compound, space group, case, method, remark, result
Cs2K4Ni9Te4Se8, P2/c, -, ML-r²SCAN+rVV10, -, mh 1.68 m0
Dy3Na4NdTe8, #166, "pair of Dy_Nd and Nd_Dy antisite defects, charge: 0", ML-r²SCAN+rVV10, -, total energy change on exchanging the positions of two nearby atoms -0.07 eV
GeTe, #160, -, "ML-r²SCAN+rVV10, quasi-harmonic to first order", -, αV/3 at room temperature (r2SCAN) 13.8 ppm/°C
O4ScTa, #109, -, ML-r2SCAN, -, high-frequency dielectric constant ε∞ (r2SCAN) 4.79
Cd (0001) contact to 1L-PtTe2, -, -, ML-r²SCAN+rVV10, -, ideal work of separation (unrelaxed) 0.57 J/m^2
CsLaHgTe3, Cmcm, -, ML-r²SCAN+rVV10, -, formation energy -1.26 eV per atom
amorphous Zr79Co12Al9 oxide, -, -, ML-r2SCAN, a learned potential made the glass, DC dielectric constant 21.8
rutile-type TiO2 (100) covered by Ru (0001), -, -, ML-r²SCAN+rVV10, this method failed a lab check, ideal work of separation (W_sep) 1.31 J/m^2
Li2Mg3O6Ti, #38, -, ML-r2SCAN, -, B0 139 GPa
(110)-oriented DyMg2SSi surface, #44, -, ML-r²SCAN+rVV10, -, E_vac − EF 3.18 eV
Ba2AuBeN, P4/nmm, -, ML-r²SCAN+rVV10, -, B0 41.9 GPa
(103)-oriented BaGa3Ni5 surface, #123, -, ML-r2SCAN, -, E_vac − EF 3.47 eV